Machine-learning estimates, not calculations

According to ML-estimated r2SCAN+rVV10, P63/mmc LaSeF(0001) on R-3m CuGaO2(01-12) has a work of separation W_sep of 0.67 J/m². At the ML-estimated r2SCAN+rVV10 level, a film of body-centered tetragonal In (101) on orthorhombic BiVO4 (001) (remark: this method failed a lab check: work of separation) shows a work of separation W_sep of 0.62 J/m². According to ML-estimated r2SCAN+rVV10, R-3m CdCN2(01-12) on Fm-3m NaCl(100) has a work of separation W_sep of 0.33 J/m². At the ML-estimated r2SCAN+rVV10 level, a film of cubic MgAu (111) on cubic ZrB12 (111) shows a work of separation W_sep of 2.62 J/m². According to ML-estimated r2SCAN+rVV10, a film of cubic CsPbBr3 (110) on hexagonal Ba4Ta2O9 (10-10) has a work of separation W_sep of 0.45 J/m². According to ML-estimated r2SCAN+rVV10, a film of tetragonal ScVO4 (100) on zircon-type ZrSiO4 (100) has a work of separation W_sep of 2.02 J/m². At the ML-estimated r2SCAN+rVV10 level, I4mm Pb2ZrTiO6(110) [perovskite (100)] on I-42d CdSnP2(100) shows a work of separation W_sep of 0.59 J/m². According to ML-estimated r2SCAN+rVV10, the Tl (0001)/ζ-Fe2N-type V2C (110) interface (remark: this method has passed no lab check, and failed one on pairs that react) has a work of separation W_sep of 1.98 J/m².